Machine-learning estimates for possibly hypothetical materials (not calculations).

When Mg3GeSb2O8 [P4/ncc] is calculated with ML-HSE06, the high-frequency dielectric constant is 3.61.